Estimates from a network trained on simulations for possibly hypothetical materials:

junction between PbZrO3 and PbHf0.25Ge0.75O3, strained to LSAT (001) by an ML model of a dielectric-dependent hybrid + SOC (remark: this method failed a lab check) → ΔE_v (PbZrO3 relative to PbHf0.25Ge0.75O3) 0.28 eV
CaSn0.75Ge0.25O3/PbSnO3 on SrTiO3(001) by an ML model of a dielectric-dependent hybrid + SOC (remark: this method failed a lab check) → ΔE_v (CaSn0.75Ge0.25O3 relative to PbSnO3) -1.22 eV
junction between KTa0.5Nb0.5O3 and SrHfO3, strained to SrTiO3 (001) by an ML model of a dielectric-dependent hybrid + SOC (remark: this method failed a lab check) → ΔE_v (KTa0.5Nb0.5O3 relative to SrHfO3) 0.19 eV
junction between LaScO3 and KTaO3, strained to BaTiO3 (001) by an ML model of a dielectric-dependent hybrid + SOC (remark: this method failed a lab check) → ΔE_v (LaScO3 relative to KTaO3) 0.09 eV
β-In0.5Ga1.5O3/β-In0.25Ga1.75O3 on β-Al0.5Ga1.5O3(001) by an ML model of a dielectric-dependent hybrid + SOC (remark: this method failed a lab check) → ΔE_v (β-In0.5Ga1.5O3 relative to β-In0.25Ga1.75O3) 0.13 eV
junction between BiScO3 and KTa0.25Nb0.75O3, strained to KTa0.75Nb0.25O3 (001) by an ML model of a dielectric-dependent hybrid + SOC (remark: this method failed a lab check) → ΔE_v (BiScO3 relative to KTa0.25Nb0.75O3) 0.69 eV
junction between β-Al0.75Ga1.25O3 and β-In0.25Ga1.75O3, strained to β-Al0.75Ga1.25O3 (−201) by an ML model of a dielectric-dependent hybrid + SOC (remark: this method failed a lab check) → ΔE_v (β-Al0.75Ga1.25O3 relative to β-In0.25Ga1.75O3) -0.31 eV
junction between AgTaO3 and Ca0.5Pb0.5SnO3, strained to SrTiO3 (001) by an ML model of a dielectric-dependent hybrid + SOC (remark: this method failed a lab check) → ΔE_v (AgTaO3 relative to Ca0.5Pb0.5SnO3) -0.29 eV
junction between β-AlGaO3 and β-Sc2O3, strained to β-Al1.25In0.5Ga0.25O3 (010) by an ML model of a dielectric-dependent hybrid + SOC (remark: this method failed a lab check) → ΔE_v (β-AlGaO3 relative to β-Sc2O3) -0.08 eV
junction between β-Al0.75In0.25GaO3 and β-Al0.5In0.25Ga1.25O3, strained to β-Al0.75In0.25GaO3 (001) by an ML model of a dielectric-dependent hybrid + SOC (remark: this method failed a lab check) → ΔE_v (β-Al0.75In0.25GaO3 relative to β-Al0.5In0.25Ga1.25O3) -0.09 eV
junction between Ba0.5Sr0.5HfO3 and Ba0.5Ca0.5Hf0.75Ge0.25O3, strained to Sr0.5Pb0.5HfO3 (001) by an ML model of a dielectric-dependent hybrid + SOC (remark: this method failed a lab check) → ΔE_v (Ba0.5Sr0.5HfO3 relative to Ba0.5Ca0.5Hf0.75Ge0.25O3) -0.08 eV
junction between K0.5Ag0.5NbO3 and PbSnO3, strained to La0.5Bi0.5AlO3 (001) by an ML model of a dielectric-dependent hybrid + SOC (remark: this method failed a lab check) → ΔE_v (K0.5Ag0.5NbO3 relative to PbSnO3) 0.02 eV
NaTa0.75Sb0.25O3/Ba0.5Pb0.5HfO3 on PbSnO3(001) by an ML model of a dielectric-dependent hybrid + SOC (remark: this method failed a lab check) → ΔE_v (NaTa0.75Sb0.25O3 relative to Ba0.5Pb0.5HfO3) -0.70 eV
BaTiO3/YSc0.5In0.5O3 on PbSnO3(001) by an ML model of a dielectric-dependent hybrid + SOC (remark: this method failed a lab check) → ΔE_v (BaTiO3 relative to YSc0.5In0.5O3) 0.44 eV
junction between BaTiO3 and LaScO3, strained to Sr0.5Ca0.5SnO3 (001) by an ML model of a dielectric-dependent hybrid + SOC (remark: this method failed a lab check) → ΔE_v (BaTiO3 relative to LaScO3) 0.26 eV
junction between β-AlGaO3 and β-Ga2O3, strained to β-Al0.5Ga1.5O3 (010) by an ML model of a dielectric-dependent hybrid + SOC (remark: this method failed a lab check) → ΔE_v (β-AlGaO3 relative to β-Ga2O3) 0.00 eV
junction between BaTiO3 and LaSc0.25Lu0.75O3, strained to BiScO3 (001) by an ML model of a dielectric-dependent hybrid + SOC (remark: this method failed a lab check) → ΔE_v (BaTiO3 relative to LaSc0.25Lu0.75O3) -0.12 eV
junction between β-Al1.25Ga0.75O3 and β-Al0.75In0.25GaO3, strained to β-Al1.5Ga0.5O3 (−201) by an ML model of a dielectric-dependent hybrid + SOC (remark: this method failed a lab check) → ΔE_v (β-Al1.25Ga0.75O3 relative to β-Al0.75In0.25GaO3) -0.43 eV
β-Al1.25In0.5Ga0.25O3/β-Al1.5In0.5O3 on β-Al0.5In0.25Ga1.25O3(−201) by an ML model of a dielectric-dependent hybrid + SOC (remark: this method failed a lab check) → ΔE_v (β-Al1.25In0.5Ga0.25O3 relative to β-Al1.5In0.5O3) 0.16 eV
junction between β-Al0.75Ga1.25O3 and β-AlGaO3, strained to β-Al1.25In0.5Ga0.25O3 (−201) by an ML model of a dielectric-dependent hybrid + SOC (remark: this method failed a lab check) → ΔE_v (β-Al0.75Ga1.25O3 relative to β-AlGaO3) 0.07 eV
junction between PbHf0.5Sn0.5O3 and La0.5Bi0.5InO3, strained to Sr0.5Pb0.5Zr0.75Sn0.25O3 (001) by an ML model of a dielectric-dependent hybrid + SOC (remark: this method failed a lab check) → ΔE_v (PbHf0.5Sn0.5O3 relative to La0.5Bi0.5InO3) -0.03 eV
junction between BiScO3 and Sr0.5Pb0.5Hf0.5Ti0.5O3, strained to Ba0.5Pb0.5SnO3 (001) by an ML model of a dielectric-dependent hybrid + SOC (remark: this method failed a lab check) → ΔE_v (BiScO3 relative to Sr0.5Pb0.5Hf0.5Ti0.5O3) -0.08 eV
β-Al0.75Ga1.25O3/β-Al1.25In0.25Ga0.5O3 on β-Al1.25In0.5Ga0.25O3(−201) by an ML model of a dielectric-dependent hybrid + SOC (remark: this method failed a lab check) → ΔE_v (β-Al0.75Ga1.25O3 relative to β-Al1.25In0.25Ga0.5O3) 0.05 eV
junction between β-Al1.5In0.5O3 and β-Ga2O3, strained to β-Al1.25Ga0.75O3 (−201) by an ML model of a dielectric-dependent hybrid + SOC (remark: this method failed a lab check) → ΔE_v (β-Al1.5In0.5O3 relative to β-Ga2O3) 0.02 eV